Properties predicted by machine learning for materials that may not exist (not simulated directly).

β-Al1.5Ga0.5O3/β-Al0.75Ga1.25O3 on β-AlGaO3(−201) / an ML model of a dielectric-dependent hybrid+SOC (remark: this method failed a lab check) / hole barrier from β-Al₁.₅Ga₀.₅O₃ into β-Al₀.₇₅Ga₁.₂₅O₃: -0.3 eV
CaHf0.25Ti0.75O3/La0.5Bi0.5GaO3 on SrTiO3(001) / an ML model of a dielectric-dependent hybrid+SOC (remark: this method failed a lab check) / hole barrier from CaHf₀.₂₅Ti₀.₇₅O₃ into La₀.₅Bi₀.₅GaO₃: -0.8 eV
LaGa₀.₇₅Sc₀.₂₅O₃/CaHf₀.₅Sn₀.₅O₃ heterostructure, coherently strained to (001)-oriented BaHf₀.₇₅Sn₀.₂₅O₃ / an ML model of a dielectric-dependent hybrid+SOC (remark: this method failed a lab check) / hole barrier from LaGa₀.₇₅Sc₀.₂₅O₃ into CaHf₀.₅Sn₀.₅O₃: 0.7 eV
SrSn₀.₅Ge₀.₅O₃/NaTaO₃ heterostructure, coherently strained to (001)-oriented KTaO₃ / an ML model of a dielectric-dependent hybrid+SOC (remark: this method failed a lab check) / hole barrier from SrSn₀.₅Ge₀.₅O₃ into NaTaO₃: -0.1 eV
YScO₃/Ba₀.₅Pb₀.₅Sn₀.₂₅Ti₀.₇₅O₃ heterostructure, coherently strained to (001)-oriented BaSnO₃ / an ML model of a dielectric-dependent hybrid+SOC (remark: this method failed a lab check) / hole barrier from YScO₃ into Ba₀.₅Pb₀.₅Sn₀.₂₅Ti₀.₇₅O₃: -0.4 eV
PbTiO₃/PbHf₀.₅Ti₀.₅O₃ heterostructure, coherently strained to (001)-oriented GdScO₃ / an ML model of a dielectric-dependent hybrid+SOC (remark: this method failed a lab check) / hole barrier from PbTiO₃ into PbHf₀.₅Ti₀.₅O₃: 0.1 eV
NaTa₀.₂₅Nb₀.₇₅O₃/BaSn₀.₂₅Ti₀.₇₅O₃ heterostructure, coherently strained to (001)-oriented BaSn₀.₂₅Ti₀.₇₅O₃ / an ML model of a dielectric-dependent hybrid+SOC (remark: this method failed a lab check) / hole barrier from NaTa₀.₂₅Nb₀.₇₅O₃ into BaSn₀.₂₅Ti₀.₇₅O₃: 0.1 eV
β-Al₀.₂₅In₀.₂₅Ga₁.₅O₃/β-AlIn₀.₂₅Ga₀.₇₅O₃ heterostructure, coherently strained to (2̄01)-oriented β-AlGaO₃ / an ML model of a dielectric-dependent hybrid+SOC (remark: this method failed a lab check) / hole barrier from β-Al₀.₂₅In₀.₂₅Ga₁.₅O₃ into β-AlIn₀.₂₅Ga₀.₇₅O₃: 0.2 eV